Surrogate-model predictions

Compound	Space group	Case	Functional	Migration barrier [eV]
La2O3	P-3m1	Se migration by the vacancy mechanism, hexagonal, on O's site, paired with a vacancy of O, charge +2	ML-DFT-HSE06	1.69